Properties predicted by machine learning

When LaInTeO6 (P-31c) is calculated with ML-r²SCAN shifted to the HSE06 gap, the coefficient of direct absorption for 589 nm light is 0.0 per μm.
When In5Te2Al2 (C2/m) is calculated with ML-r²SCAN, the C66 is 12.3 GPa.
We ran ML-r²SCAN on Al2GeSe4 (C2/m) and found that its Debye temp. is 291 K.
When tetragonal Hf2Si(101) deposited on hexagonal Ti2AlC(0001), coincidence cell 2 is calculated with ML-r²SCAN+rVV10, the shortest interfacial contact distance is 2.55 Å.
When Pt2HfAl (Pmmn) is calculated with ML-r²SCAN, the daylight transmission at 10 nm thickness is 28.4 %.
We ran ML-r²SCAN+rVV10 with HSE06 band edges on interstitial H (H_i) in NpI2Cl2 (Immm) (in the growth that favours it most) (remark: further charges may be stable) and found that its defect formation energy at the valence band maximum (q = +1) is 0.61 eV.
We ran ML-r²SCAN+rVV10 on rhombohedral PtTe(0001) deposited on orthorhombic BaCl2(100) and found that its potential step due to the interface dipole is -0.15 eV.
When As3SbTe2 (I4/mmm) is calculated with ML-r²SCAN+rVV10, the real part ε1 of the complex permittivity for 633 nm light is -39.8.
When FeW2O7 (P2_1) is calculated with ML-r²SCAN+U, the phonon contribution to the Helmholtz free energy (T = 1000 K) is -208 meV atom⁻¹.
We ran ML-r²SCAN on Sc6Cr5Co (Immm) and found that its d ln M/d ln V is 0.79.
When O vacancy in Ba2InNbO6 (P21/c) is calculated with ML-DD-RSH-CAM (remark: further charges may be stable), the donor ionization energy (1+/0) is 2.45 eV.
We ran ML-r²SCAN on TiCrRhAl (Pca2_1) and found that its reflectance trough wavelength is 467 nm.
We ran ML-r²SCAN on Ni5AuSe8 (F-43m) and found that its ε2^inter(3 eV) is 9.2.
We ran ML-r²SCAN+rVV10 shifted to the HSE06 gap on Eu2BrCl3 (P-4m2) and found that its ordinary refractive index at 589 nm is 1.87.
When HfZr2InC (P4/mmm) is calculated with ML-r²SCAN, the imaginary part of the dielectric function at 633 nm is 14.9.
When KLiThSe3 (R-3c) is calculated with ML-r²SCAN+rVV10 shifted to the HSE06 gap, the n (E ∥ c, λ = 589 nm) is 2.38.